Surrogate-model predictions

Crystal  Method  Remark  Work of separation [J/m²]
bcc Mo(110)/mullite-type Bi₂Al₄O₉(010)  surrogate r2SCAN+rVV10  this method failed a lab check: work of separation  1.57
L12 ThRh₃(100)/orthorhombic TiGe₂(001)  surrogate r2SCAN+rVV10  -  4.51
rhombohedral NiS(02-21)/orthorhombic LaInO₃(001)  surrogate r2SCAN+rVV10  this method failed a lab check: work of separation  1.19
tetragonal CuAlS₂(110)/TiO₂(101) (I4₁/amd)  surrogate r2SCAN+rVV10  -  1.27
tetragonal AgAlSe₂(101)/orthorhombic KAuO₂(010)  surrogate r2SCAN+rVV10  -  0.29
bcc W(100)/cubic Mo₃Ga(100)  surrogate r2SCAN+rVV10  -  5.67
L12 ScRh₃(110)/cubic RuS₂(100)  surrogate r2SCAN+rVV10  this method failed a lab check: work of separation  2.64
cubic YB₁₂(111)/cubic Pd₁₃Te₃(111)  surrogate r2SCAN+rVV10  -  3.43
Ti(0001) deposited on BaO-terminated BaSnO₃(001)  surrogate r2SCAN+rVV10  this method failed a lab check: a work of adhesion's change between two substrates  1.58
CsCl-type HoHg(100)/tetragonal K₂PtCl₄(201)  surrogate r2SCAN+rVV10  this method failed a lab check: work of separation  1.87
monoclinic BiO₂(111)/cubic CuI(110)  surrogate r2SCAN+rVV10  -  0.74
Bi(0001) on MoN(0001) (δ-MoN structure)  surrogate r2SCAN+rVV10  this method has passed no lab check, and failed one on pairs that react  0.78